Surrogate-model predictions

At the surrogate hybrid DFT (HSE06) level, As on Cu's site next to Si on O's site in Cu2O (space group Pn-3m) (remark: shallow levels aren't counted) shows a transition level ε(0/+) measured down from the CBM of 0.83 eV.
According to ML-estimated hybrid DFT (HSE06), a complex of a Ta dopant on a Ga site and a native Ga interstitial (Ta_Ga–Gaᵢ) in wurtzite gallium mononitride (space group P6₃mc) (remark: shallow levels aren't counted) has a transition level ε(+/2+) measured down from the CBM of 1.08 eV.
According to estimated hybrid DFT (HSE06), a complex of an As dopant on a Hf site and a Ca dopant on a Hf site (As_Hf–Ca_Hf) in monoclinic hafnium dioxide (space group P2₁/c) (remark: shallow levels aren't counted) has a transition level ε(-/+) measured down from the CBM of 4.53 eV.
According to ML-hybrid DFT (HSE06), a complex of a Hf dopant on a Zr site and a Li dopant on a Zr site (Hf_Zr–Li_Zr) in monoclinic zirconium oxide (remark: shallow levels aren't counted) has a transition level ε(0/+) measured down from the CBM of 4.49 eV.
According to surrogate hybrid DFT (HSE06), Ga on Zn's site next to Zn on In's site in InGaZnO4 (space group P2/m) (an ordered alloy) (remark: shallow levels aren't counted) has a transition level ε(0/+) measured down from the CBM of 2.69 eV.
According to surrogate hybrid DFT (HSE06), Te on O's site next to interstitial Be in HfSiO4 (space group I41/amd) (remark: shallow levels aren't counted) has a transition level ε(2+/4+) measured down from the CBM of 6.11 eV.
At the ML-estimated hybrid DFT (HSE06) level, a complex of the Al vacancy and a Cl interstitial defect (V_Al–Clᵢ) in rhombohedral lanthanum aluminum oxide (remark: shallow levels aren't counted) shows a transition level ε(0/+) measured down from the CBM of 4.46 eV.
According to surrogate hybrid DFT (HSE06), a complex of a W dopant on an In site and the O vacancy (W_In–V_O) in c-indium sesquioxide (remark: shallow levels aren't counted) has a transition level ε(3+/5+) measured down from the CBM of 0.85 eV.
At the estimated hybrid DFT (HSE06) level, a complex of a Si dopant on a Sc site and a Be interstitial defect (Si_Sc–Beᵢ) in bixbyite scandium(III) oxide (remark: shallow levels aren't counted) shows a transition level ε(-/+) measured down from the CBM of 0.65 eV.
According to estimated hybrid DFT (HSE06), a complex of an Y dopant on a Ti site and a Mn interstitial defect (Y_Ti–Mnᵢ) in rutile (titanium(IV) oxide) (remark: shallow levels aren't counted) has a transition level ε(3+/4+) measured down from the CBM of 3.15 eV.
At the surrogate hybrid DFT (HSE06) level, a complex of a Hf dopant on a Ge site and a Te dopant on an O site (Hf_Ge–Te_O) in quartz-type germanium oxide (remark: shallow levels aren't counted) shows a transition level ε(4+/5+) measured down from the CBM of 5.32 eV.
According to ML-hybrid DFT (HSE06), a complex of a P dopant on a Ga site and the O vacancy (P_Ga–V_O) in β-gallia (space group C2/m) (remark: shallow levels aren't counted) has a transition level ε(0/2+) measured down from the CBM of 0.69 eV.
According to ML-estimated hybrid DFT (HSE06), a complex of a Mg dopant on a Si site and a Cr interstitial defect (Mg_Si–Crᵢ) in zincblende SiGe (chemically ordered alloy) (remark: shallow levels aren't counted) has a transition level ε(-/0) measured down from the CBM of 0.34 eV.
At the ML-estimated hybrid DFT (HSE06) level, a complex of a Fe dopant on a B site and a H interstitial defect (Fe_B–Hᵢ) in h-boron nitride (remark: shallow levels aren't counted) shows a transition level ε(-/0) measured down from the CBM of 1.14 eV.
At the estimated hybrid DFT (HSE06) level, a complex of a Ce antisite on the O site and a Re dopant on a Ce site (Ce_O–Re_Ce) in ceria (cerium(IV) oxide) (remark: shallow levels aren't counted) shows a transition level ε(+/2+) measured down from the CBM of 0.77 eV.
According to ML-estimated hybrid DFT (HSE06), a complex of a Ga dopant on a P site and a Se dopant on a P site (Ga_P–Se_P) in ZB indium monophosphide (remark: shallow levels aren't counted) has a transition level ε(0/+) measured down from the CBM of 0.75 eV.
According to ML-predicted hybrid DFT (HSE06), a complex of a Ge dopant on a Zr site and an Y dopant on a Zr site (Ge_Zr–Y_Zr) in hafnium zirconate (space group Pc) (chemically ordered alloy) (remark: shallow levels aren't counted) has a transition level ε(0/+) measured down from the CBM of 5 eV.
At the estimated hybrid DFT (HSE06) level, a complex of a Ca dopant on an Al site and a Fe dopant on an Al site (Ca_Al–Fe_Al) in wurtzite aluminium nitride (space group P6₃mc) (remark: shallow levels aren't counted) shows a transition level ε(2-/-) measured down from the CBM of 1.62 eV.
At the ML-estimated hybrid DFT (HSE06) level, a complex of a Be dopant on a Si site and a Ga dopant on an O site (Be_Si–Ga_O) in α-quartz silicon(IV) oxide (space group P3₂21) (remark: shallow levels aren't counted) shows a transition level ε(-/0) measured down from the CBM of 3.59 eV.
According to ML-estimated hybrid DFT (HSE06), a complex of a Sr dopant on an Al site and a Sr dopant on an Al site (Sr_Al–Sr_Al) in B3 aluminium arsenide (remark: shallow levels aren't counted) has a transition level ε(+/2+) measured down from the CBM of 1.95 eV.
According to ML-hybrid DFT (HSE06), a complex of substitutional Pd and an O interstitial defect (Pd_Ge–Oᵢ) in alpha-germanium (remark: shallow levels aren't counted) has a transition level ε(-/0) measured down from the CBM of 0.29 eV.
At the ML-estimated hybrid DFT (HSE06) level, N on As's site next to Ti on Ga's site in zinc-blende GaAs (space group F-43m) (remark: shallow levels aren't counted) shows a transition level ε(-/0) measured down from the CBM of 0.03 eV.
At the ML-estimated hybrid DFT (HSE06) level, a complex of a Sb dopant on a Si site and a Ti dopant on a Si site (Sb_Si–Ti_Si) in 4H-carborundum (remark: shallow levels aren't counted) shows a transition level ε(0/+) measured down from the CBM of 0.6 eV.
At the ML-hybrid DFT (HSE06) level, a complex of an O dopant on a N site and a K interstitial defect (O_N–Kᵢ) in β-trisilicon tetranitride (space group P6₃/m) (remark: shallow levels aren't counted) shows a transition level ε(2-/0) measured down from the CBM of 1.35 eV.
According to surrogate hybrid DFT (HSE06), a complex of the O vacancy and a Li interstitial defect (V_O–Liᵢ) in sinoite (disilicon dinitride oxide) (remark: shallow levels aren't counted) has a transition level ε(0/+) measured down from the CBM of 2.66 eV.
According to ML-predicted hybrid DFT (HSE06), a complex of a Sb dopant on an Al site and a Sc dopant on an Al site (Sb_Al–Sc_Al) in alpha-aluminium oxide (remark: shallow levels aren't counted) has a transition level ε(2-/0) measured down from the CBM of 1.37 eV.
At the estimated hybrid DFT (HSE06) level, a complex of a B dopant on a W site and a C dopant on a W site (B_W–C_W) in 2H-tungsten(IV) selenide (remark: shallow levels aren't counted) shows a transition level ε(3-/2-) measured down from the CBM of 0.5 eV.
At the estimated hybrid DFT (HSE06) level, Li on Zr's site next to a vacancy of Zr in ZrSiO4 (space group I41/amd) (remark: shallow levels aren't counted) shows a transition level ε(2-/-) measured down from the CBM of 4.54 eV.
At the surrogate hybrid DFT (HSE06) level, a complex of a P dopant on an O site and a native Zn interstitial (P_O–Znᵢ) in B4 zinc monoxide (remark: shallow levels aren't counted) shows a transition level ε(2+/3+) measured down from the CBM of 2.39 eV.
At the ML-predicted hybrid DFT (HSE06) level, a complex of substitutional Bi and substitutional O (Bi_C–O_C) in diamond (carbon) (remark: shallow levels aren't counted) shows a transition level ε(0/+) measured down from the CBM of 2.73 eV.